Surrogate-model predictions

Calculations on a complex of silver substituting for aluminum and substitutional silicon on the aluminum sublattice in α-Al2O3 (R-3c) with estimated HSE06 yield a binding energy (positive if they attract) (Ag_Al(-1) + Si_Al(+1) → Ag_Al–Si_Al(0)) of 0.75 eV. Calculations on a complex of a cadmium atom occupying a gallium site and zinc substituting for gallium in wurtzite GaN with estimated HSE06 yield a binding energy of the neutral pair of 0.36 eV. Calculations on Ag on Zr's site next to B on Zr's site in monoclinic ZrO2 (P21/c) with estimated HSE06 yield a binding energy (positive if they attract) (between neutral defects) of 1.35 eV. With surrogate HSE06, we obtain for the S_Si-N_i complex in 4H-SiC (P63mc) a binding energy with the Fermi level at mid-gap of 1.78 eV. With estimated HSE06, we obtain for Zn on Ge's site next to a vacancy of Ge in germanium a binding energy of the 0 complex of 1.34 eV. Calculations on I at a site normally held by Si as a nearest neighbour of P at a site normally held by Ge in zinc-blende SiGe (an ordered alloy) with ML-estimated HSE06 yield a binding energy (positive if they attract) (I_Si(+1) + P_Ge(+1) → I_Si–P_Ge(+2)) of 0.33 eV. With estimated HSE06, we obtain for the W_Ga-V_Ga complex in β-Ga2O3 a reaction energy gain for W_Ga(+3) + v_Ga(-1) → W_Ga–v_Ga(+2) of 2 eV. Calculations on O on the S sublattice immediately neighbouring the Si-on-W substitution in 2H-WS2 (P63/mmc) with ML-predicted HSE06 yield a binding energy (Fermi level at the conduction band's bottom) of 0.21 eV. With estimated HSE06, we obtain for a nearest-neighbor pair of a P atom occupying an Al site and Mn substituting for Al in wurtzite AlN a binding energy (positive if they attract) (Fermi level at the valence band's top) of -1.49 eV. Calculations on Li occupying one Ga site and Fe at a site normally held by Ga side by side in crystalline InGaZnO4, with Ga and Zn ordered in rows with ML-HSE06 yield a binding energy of the neutral pair of 0.45 eV. Calculations on a nearest-neighbor pair of a Cu_i interstitial and Au replacing a Si atom in silicon with surrogate HSE06 yield a complex binding energy, Au_Si(-1) + Cu_i(+1) → Au_Si–Cu_i(0) of 0.87 eV. With estimated HSE06, we obtain for the O-on-In substitution and S substituting for O on neighbouring sites in bixbyite In2O3 a complex binding energy with E_F at mid-gap of 2.8 eV. With ML-predicted HSE06, we obtain for a complex of Li substituting for Si and the Al-on-Si substitution at nearest-neighbour separation in α-quartz SiO2 a pair binding energy at total charge -2 of 0.04 eV. With ML-HSE06, we obtain for substitutional Li on the La sublattice next to Lu replacing a La atom in hexagonal La2O3 (P-3m1) a binding energy (positive if they attract) (Li_La(-2) + Lu_La(0) → Li_La–Lu_La(-2)) of 0.16 eV. Calculations on Cl on the O site beside a Ba_Ge substitution in quartz-type GeO2 with ML-HSE06 yield a binding energy (positive if they attract) (Fermi level at the host's own trapped hole's level) of 0.43 eV. With ML-predicted HSE06, we obtain for Ca on Zn's site next to Li on Zn's site in wurtzite ZnO a pair binding energy for a Fermi level at the conduction band's bottom of 0.02 eV. With estimated HSE06, we obtain for a complex of a Ca atom occupying a Hf site and a Fe atom at an interstitial site in monoclinic HfO2 a binding energy (positive if they attract) (Fermi level at mid-gap) of 0.97 eV. With ML-predicted HSE06, we obtain for the Cd_In-Ga_P pair in zinc-blende InP (F-43m) a Fermi-level-dependent binding energy at the valence band's top of 1.82 eV. Calculations on B substituting for Mg with I occupying one O site as its nearest neighbour in MgO (Fm-3m) with ML-HSE06 yield an equilibrium binding energy at mid-gap of 1.26 eV. With ML-HSE06, we obtain for Cl on As's site next to interstitial Cu in zinc-blende GaAs a binding energy (Fermi level at mid-gap) of 0.02 eV.